At the ML-r2SCAN+rVV10 shifted to the HSE06 gap level, Cs₂Ta₂I₃Br₉ in I4/mmm shows a direct optical absorption coefficient α at λ = 589 nm of 0 per μm. At the ML-r2SCAN+rVV10 shifted to the HSE06 gap level, C₂₂H₁₆F₆N₄O₈S₂Ta in P1̄ shows a direct optical absorption coefficient α at λ = 589 nm of 0 per μm. According to ML-r2SCAN shifted to the HSE06 gap, K2CuO3 in P63/mcm has a direct optical absorption coefficient α at λ = 589 nm of 0 per μm. At the ML-r2SCAN shifted to the HSE06 gap level, Ag₆BiVSe₈ in P4̄2m shows a direct optical absorption coefficient α at λ = 589 nm of 18 per μm. According to ML-r2SCAN+rVV10 shifted to the HSE06 gap, KCrTe₂ in R3m has a direct optical absorption coefficient α at λ = 589 nm of 23 per μm. At the ML-r2SCAN+U shifted to the HSE06 gap level, IrFeTeO₆ in R3̄m shows a direct optical absorption coefficient α at λ = 589 nm of 17 per μm. According to ML-r2SCAN shifted to the HSE06 gap, Ca₅Mg₂Zn₃O₁₀ in R3̄m has a direct optical absorption coefficient α at λ = 589 nm of 0 per μm. According to ML-r2SCAN shifted to the HSE06 gap, Na2YWO4(PO4) in Ibca has a direct optical absorption coefficient α at λ = 589 nm of 0 per μm. At the ML-r2SCAN shifted to the HSE06 gap level, Ca₃WO₇ in C222₁ shows a direct optical absorption coefficient α at λ = 589 nm of 0 per μm. At the ML-r2SCAN+U+rVV10 shifted to the HSE06 gap level, CrYBr₆ in C2 shows a direct optical absorption coefficient α at λ = 589 nm of 0 per μm. At the ML-r2SCAN shifted to the HSE06 gap level, Rb₃NaTe₂O₈ in P3̄m1 shows a direct optical absorption coefficient α at λ = 589 nm of 0 per μm. According to ML-r2SCAN shifted to the HSE06 gap, Rb₄InIr₃S₈ in R3̄m has a direct optical absorption coefficient α at λ = 589 nm of 0 per μm. At the ML-r2SCAN+U shifted to the HSE06 gap level, MnSc₂CoO₆ in P1 shows a direct optical absorption coefficient α at λ = 589 nm of 0 per μm. At the ML-r2SCAN shifted to the HSE06 gap level, Ag₂MnTi₂Se₆ in P3̄1m shows a direct optical absorption coefficient α at λ = 589 nm of 40 per μm. At the ML-r2SCAN+rVV10 shifted to the HSE06 gap level, NpHIAt in R3m shows a direct optical absorption coefficient α at λ = 589 nm of 0 per μm. At the ML-r2SCAN shifted to the HSE06 gap level, Rb9Y6Pu3Al2Re2O26 in Pm shows a direct optical absorption coefficient α at λ = 589 nm of 0 per μm. According to ML-r2SCAN+rVV10 shifted to the HSE06 gap, C10O10Br2Be2N2 in P-1 has a direct optical absorption coefficient α at λ = 589 nm of 0 per μm. According to ML-r2SCAN+rVV10 shifted to the HSE06 gap, C₂₈H₂₂Cd₃O₂₀Te₄ in P1̄ has a direct optical absorption coefficient α at λ = 589 nm of 0 per μm. According to ML-r2SCAN+U shifted to the HSE06 gap, NiScTeO₆ in P4₂nm has a direct optical absorption coefficient α at λ = 589 nm of 8 per μm. According to ML-r2SCAN shifted to the HSE06 gap, LiBiCu₂F₈ in I422 has a direct optical absorption coefficient α at λ = 589 nm of 0 per μm. At the ML-r2SCAN shifted to the HSE06 gap level, KBrF₂ in R3̄m shows a direct optical absorption coefficient α at λ = 589 nm of 0 per μm. According to ML-r2SCAN+U shifted to the HSE06 gap, CsNaUCl₆ in P3̄1c has a direct optical absorption coefficient α at λ = 589 nm of 0 per μm. According to ML-r2SCAN+U+rVV10 shifted to the HSE06 gap, FrRb₇Os₈Br₆Cl₄₂ in R3m has a direct optical absorption coefficient α at λ = 589 nm of 1 per μm. At the ML-r2SCAN shifted to the HSE06 gap level, Ba2NF in P-3m1 shows a direct optical absorption coefficient α at λ = 589 nm of 0 per μm. At the ML-r2SCAN+U shifted to the HSE06 gap level, GdSbTeO₆ in P3̄1c shows a direct optical absorption coefficient α at λ = 589 nm of 0 per μm. At the ML-r2SCAN shifted to the HSE06 gap level, Eu₃Ho₂B₅O₁₅ in P2₁/c shows a direct optical absorption coefficient α at λ = 589 nm of 0 per μm. According to ML-r2SCAN+rVV10 shifted to the HSE06 gap, C₂₂H₁₆F₆N₄O₈Se₂U in P1̄ has a direct optical absorption coefficient α at λ = 589 nm of 0 per μm. According to ML-r2SCAN+U shifted to the HSE06 gap, In₂AlVO₆ in R3 has a direct optical absorption coefficient α at λ = 589 nm of 0 per μm. According to ML-r2SCAN+U+rVV10 shifted to the HSE06 gap, TlPdVBr₆ in P3̄1c has a direct optical absorption coefficient α at λ = 589 nm of 10 per μm. At the ML-r2SCAN shifted to the HSE06 gap level, Cs₃LiBe₂H₈ in P6̄m2 shows a direct optical absorption coefficient α at λ = 589 nm of 0 per μm. At the ML-r2SCAN+U shifted to the HSE06 gap level, CaZnNiF₆ in P3̄1c shows a direct optical absorption coefficient α at λ = 589 nm of 0 per μm. According to ML-r2SCAN shifted to the HSE06 gap, KSrFeH₆ in F4̄3m has a direct optical absorption coefficient α at λ = 589 nm of 0 per μm.